{"compound": "hexagonal Mg3BN3 (10-12) on cubic Si (111)", "method": "ML-r²SCAN+rVV10 with HSE06 band edges", "valence offset (film less substrate) [eV]": -1.3}
{"compound": "La0.5Y0.5Al0.5Sc0.5O3/LaGa0.25Sc0.75O3 on LaInO3(001)", "method": "an ML model of a dielectric-dependent hybrid + spin-orbit coupling", "remark": "this method failed a lab check", "electron barrier from the first layer into the second [eV]": 0.1}
{"compound": "R-3c IrF3(10-14) on R-3c Al2O3(01-12)", "method": "ML-r²SCAN+rVV10 with HSE06 band edges", "valence offset (film less substrate) [eV]": 2.0}
{"compound": "Ba3SrO4", "space_group": "Cmmm, No. 65", "system": "fluorine-on-oxygen substitution (F_O)", "method": "ML-HSE06 hybrid DFT", "remark": "further charges may be stable", "transition level above valence band (+1/0) [eV]": 3.4}
{"compound": "KTl2Zn2F7", "space_group": "I4/mmm, No. 139", "method": "ML-r2SCAN meta-GGA", "static dielectric constant": 19}
{"compound": "Al0.42Ta0.22Sc0.18Ga0.18O1.72 glass", "method": "ML-r2SCAN meta-GGA", "remark": "a learned potential made the glass", "formation energy [eV/atom]": -3.0}
{"compound": "Na6PdSi2", "space_group": "R-3m", "system": "(0001) surface", "method": "ML-r2SCAN meta-GGA", "work function [eV]": 2.4}
{"compound": "Co(0001) on TiSi2(111) (C49 structure)", "method": "ML-r²SCAN+rVV10", "remark": "this method failed a lab check", "work of separation [J/m²]": 3.6}
{"compound": "C2H6N8O4", "space_group": "P-1, No. 2", "system": "(10-1) facet", "method": "ML-r2SCAN meta-GGA", "surface energy [J/m2]": 0.1}
{"compound": "P-3m1 SrZn2P2(0001) on Fd-3m C(100)", "method": "ML-r²SCAN+rVV10 with HSE06 band edges", "valence offset (film less substrate) [eV]": 0.3}
{"compound": "YAg3Se3", "space_group": "R-3, No. 148", "system": "selenium vacancy (V_Se), growth conditions giving the lowest defect formation energy", "method": "ML-r²SCAN+rVV10 with HSE06 band edges", "remark": "further charges may be stable", "formation energy with Fermi level in mid gap [eV]": 2.0}
{"compound": "Si0.38Y0.35Sr0.15Ti0.12O1.68 glass", "method": "an ML model of a learned potential", "density [g/cm³]": 3.9}
{"compound": "C7H6O4S", "space_group": "P21/c", "method": "ML-r²SCAN+U", "formation energy [eV/atom]": -0.4}
{"compound": "Nb12Sn3Sb", "space_group": "Pmmm, No. 47", "method": "ML-r2SCAN meta-GGA", "bulk modulus [GPa]": 174}
{"compound": "Be2YSbN4", "space_group": "Pmn2_1, No. 31", "method": "ML-r2SCAN meta-GGA", "remark": "without LO-TO splitting", "highest zone-center phonon [cm-1]": 828}
{"compound": "I-4 Ni3P(110) on P-3m1 HfS2(0001)", "method": "ML-r²SCAN+rVV10 with HSE06 band edges", "remark": "this method failed a lab check", "electron barrier [eV]": 0.3}
{"compound": "TaS", "space_group": "R-3m, No. 166", "method": "ML-r²SCAN+D4", "shear modulus [GPa]": 34}
{"compound": "C11H7ClO3", "space_group": "P-1, No. 2", "method": "ML-r²SCAN+rVV10", "hole mass [m_e]": 7}
{"compound": "Fe3NiGe2", "space_group": "P-6m2, No. 187", "system": "(11-22) facet", "method": "an ML model of the study of adsorption in HSE06 (starting from r²SCAN's structures)", "adsorption energy of OH by HSE06 [eV]": -0.5}
{"compound": "Zn4SnO5", "space_group": "Iba2, No. 45", "method": "ML-DD-RSH-CAM with spin-orbit coupling", "predicted band gap [eV]": 2.9}
{"compound": "Li16Zn8V7O28(PO4)", "space_group": "P1, No. 1", "method": "ML-r²SCAN+U", "formation energy [eV/atom]": -2.3}
{"compound": "Ga2Se3", "space_group": "Imm2, No. 44", "system": "(010) facet, from the bulk band edges", "method": "ML-HSE06 hybrid DFT", "ionization potential [eV]": 6.0}
{"compound": "WOBr4", "space_group": "I4, No. 79", "system": "niobium-on-tungsten substitution (Nb_W)", "method": "ML-HSE06 hybrid DFT", "remark": "further charges may be stable", "transition level above valence band (0/-1) [eV]": 0.7}
{"compound": "Ga0.08Si0.11As0.24S0.57 glass", "method": "ML-r²SCAN+D3", "remark": "a learned potential made the glass", "predicted gap without tail states [eV]": 2.1}
{"compound": "Li6B7C5", "space_group": "P-62m", "system": "neutral Li vacancy, Li-rich", "method": "ML-r2SCAN meta-GGA", "formation energy [eV]": 1.0}
{"compound": "SrBaMgAsP", "space_group": "Cmc2_1, No. 36", "method": "ML-r²SCAN and r²SCAN+rVV10", "electronic permittivity": 7.5}
{"compound": "RuSbTe", "space_group": "P2_1/c, No. 14", "system": "(100) facet", "method": "ML-r²SCAN+rVV10", "surface energy [J/m2]": 1.2}
{"compound": "tantalum germanium oxynitride glass (Ge/(Ta+Ge) = 0.07, N/(N+O) = 0.4)", "method": "ML-r²SCAN+rVV10", "remark": "a learned potential made the glass", "density [g/cm³]": 8.5}
{"compound": "TlMnF6", "space_group": "P-1, No. 2", "method": "ML-r²SCAN+U", "electron effective mass [m_e]": 1.4}
{"compound": "Ca2Ga7Sb10", "space_group": "P21/c", "method": "ML-r²SCAN+rVV10", "predicted band gap [eV]": 0.0}
{"compound": "CoAuGe2", "space_group": "R-3m, No. 166", "system": "neutral germanium vacancy (V_Ge), germanium chemical potential at its upper limit", "method": "ML-r2SCAN meta-GGA", "formation energy [eV]": 1.2}
{"compound": "I41md NbP(001) on R-3c GaF3(01-12)", "method": "ML-r²SCAN+rVV10", "remark": "this method failed a lab check", "work of separation [J/m²]": 2.3}